# Neural-network predictions for materials that may not exist

ML-r2SCAN+rVV10 predicts that AgC4NH3I (#2) has an estimated least direct gap slope with log volume of 0.85 eV.
ML-r²SCAN gives Ca2Zn5Ga (#63) a highest plasma frequency of 4.67 eV.
ML-r²SCAN gives Se6PtAs (Pm-3) an interband ε2 (1.25 eV) of 17.9.
ML-HSE06 predicts that a neutral O-site vacancy (v_O) in LiAc2VO6 (#14) has a change of the net moment by a vacancy of 1.692 μB.
ML-r2SCAN+rVV10 predicts that MgMn3Cu2Hg3P6 (#12) has a magnetisation of 0.004 T.
ML-r2SCAN+U gives Ca2SbNiO6 (#11) a minimum lattice thermal conductivity of 1.52 W/(m K).
ML-r2SCAN+rVV10 gives ZnSbP (P-1) a Poisson ratio of 0.267.
ML-r²SCAN predicts that BaCaMg4Ga2Ag4 (#166) has a reflectance (450 nm) of 61.3 %.
ML-r2SCAN+rVV10 predicts that amorphous In70Ga16Sb14 oxide (remark: a learned potential made the glass) has a mean coordination of the cations of 5.51.
ML-r²SCAN gives a neutral Ni-site vacancy (V_Ni) in CdCeNi (#63) a change of the net moment by a vacancy of 0.031 μB.
ML-r²SCAN gives Sc3InSb2Rh5 (#148) a least unscreened plasma energy over polarisations of 2.63 eV.
ML-r2SCAN+U predicts that NiGeO2 (P1) has a minimum lattice thermal conductivity of 1.04 W/(m K).
ML-r2SCAN+rVV10 predicts that SrB2Te4 (#148) has a hole density of states mass of 3.74 m_e.
ML-r2SCAN+rVV10 with HSE06 band edges gives a fcc gold(100) contact on half-Heusler TaRuSb(100) (remark: this method failed a lab check) a hole barrier of 0.68 eV.
ML-r2SCAN+rVV10 gives Mg3O2Se (#143) a magnetic moment of 0.000 μB/atom.
ML-r²SCAN gives B3Co (#123) an elastic constant (C13) of 165 GPa.
ML-r2SCAN+U shifted to the HSE06 gap gives FeSbO2Br2 (#15) a birefringence at long wavelengths of 0.27.
ML-r²SCAN predicts that BiTiSbO6 (P1) has a largest harvesting figure of 1.74 GPa.
ML-r2SCAN+rVV10 gives Sr3PN (#62) (T/K = 300) an isochoric heat capacity of 1.50 MJ/(m³ K).
ML-r²SCAN gives Na4Ge23 (#223) a reflectance (450 nm) of 47.7 %.
ML-r2SCAN+rVV10 and r2SCAN predicts that AgPrZrSe4 (Imma) has a hole polaron binding of 24.9 meV.
ML-r²SCAN predicts that Fr7Mg5H17 (#66) has an isochoric specific heat at 298 K of 0.288 J/(g K).
ML-r²SCAN predicts that Ca12Al3GaIr8 (#123) has a daylight through a 10 nm film of 38.8 %.
ML-r2SCAN + SOC gives KLi2TaSe4 (#40) a valence spin splitting coefficient α of 0.0950 eV Å.